Machine-learning estimates, not calculations

Formula, Symmetry, System, Theory, Result
CuAu-I ordered InGaAs2, -, "nearest-neighbour configuration of Be at an interstitial site and O at a site normally held by As, an ordered alloy", ML-HSE06, fixed-charge binding energy for O_As(+1) + Be_i(+2) + e⁻ → O_As–Be_i(+2) 0 eV
α-Al2O3, R-3c, complex of a K-for-Al substitution and an interstitial vanadium atom, ML-estimated HSE06, binding energy (positive if they attract) (K_Al(-1) + vanadium_i(+3) → K_Al–vanadium_i(+2)) 2.29 eV
4H-SiC, -, Se at a site normally held by C and a single F atom replacing C side by side, ML-estimated HSE06, binding energy for E_F pinned at the conduction band's bottom 1.68 eV
diamond cubic Si, -, nearest-neighbour pair of the Ba_Si substitutional defect and the Au-on-Si substitution, ML-predicted HSE06, binding energy (positive if they attract) (Au_Si(0) + Ba_Si(+1) → Au_Si–Ba_Si(+1)) 2.11 eV
monoclinic ZrO2, -, "extra, interstitial chromium atom beside magnesium on the zirconium site", ML-estimated HSE06, binding energy (Fermi level at the conduction band's bottom) 0.16 eV
bixbyite In2O3, -, complex of copper at an indium site and a vacancy on the indium site, ML-HSE06, "energy lowering upon pairing, Cu_In(0) + v_In(+1) → Cu_In–v_In(+1) 1.38 eV"
β-Si3N4, -, nearest-neighbour configuration of the In-on-Si substitution and C substituting for N, surrogate HSE06, equilibrium binding energy at the valence band's top 1.27 eV
polar orthorhombic HfO2, -, V_Hf-O_i complex, ML-HSE06, "energy lowering upon pairing, v_Hf(-2) + O_i(0) → v_Hf–O_i(-2) 1.95 eV"